# Properties predicted by machine learning (not calculations)

With ML-HSE06 + SOC, we obtain for the In$_{0.5}$Ga$_{0.5}$As$_{0.875}$P$_{0.125}$/In$_{0.5}$Al$_{0.5}$As$_{0.3125}$P$_{0.6875}$ heterojunction, (001) orientation, at the in-plane lattice constant of GaAs (remark: this method failed a lab check) a valence band step from the second layer to the first layer of 0.63 eV.
Calculations on the Si$_{1-x}$Sn$_{x}$ (x = 0.0625)/Sn$_{1-x}$Ge$_{x}$ (x = 0.5) heterojunction, (110) orientation, at the in-plane lattice constant of Ge with ML-HSE06 + SOC (remark: this method failed a lab check) yield a valence band step from the second layer to the first layer of -0.91 eV.
Calculations on In0.4375Ga0.5625As0.625P0.375/Al0.5625Ga0.4375As0.6875Sb0.3125 on GaAs(001) with ML-HSE06 + SOC (remark: this method failed a lab check) yield a valence band step from the second layer to the first layer of -0.28 eV.
Calculations on the GaSb/In$_{0.75}$Al$_{0.25}$As$_{0.75}$Sb$_{0.25}$ heterojunction, (001) orientation, at the in-plane lattice constant of Al$_{0.375}$Ga$_{0.625}$P with ML-HSE06 + SOC (remark: this method failed a lab check) yield a valence band step from the second layer to the first layer of 0.64 eV.
Calculations on the Si$_{0.75}$Ge$_{0.21875}$Sn$_{0.03125}$/Si heterojunction, (001) orientation, at the in-plane lattice constant of Si$_{0.75}$Ge$_{0.25}$ with ML-HSE06 + SOC (remark: this method failed a lab check) yield a valence band step from the second layer to the first layer of 0.22 eV.
Calculations on the In$_{x}$Ga$_{1-x}$As (x = 0.375)/Al$_{0.375}$Ga$_{0.625}$As$_{0.6875}$P$_{0.3125}$ heterojunction, (110) orientation, at the in-plane lattice constant of Ge with ML-HSE06 + SOC (remark: this method failed a lab check) yield a valence band step from the second layer to the first layer of 0.51 eV.
Calculations on the In$_{x}$Ga$_{1-x}$As (x = 0.25)/Cd$_{0.375}$Mg$_{0.625}$S$_{0.125}$Se$_{0.6875}$Te$_{0.1875}$ heterojunction, (001) orientation, at the in-plane lattice constant of In$_{0.75}$Al$_{0.25}$As with ML-HSE06 + SOC (remark: this method failed a lab check) yield a valence band step from the second layer to the first layer of 1.12 eV.
Calculations on the GaAs$_{1-x}$P$_{x}$ (x = 0.125)/GaAs$_{1-x}$Sb$_{x}$ (x = 0.9375) heterojunction, (110) orientation, at the in-plane lattice constant of InAs with ML-HSE06 + SOC (remark: this method failed a lab check) yield a valence band step from the second layer to the first layer of -0.33 eV.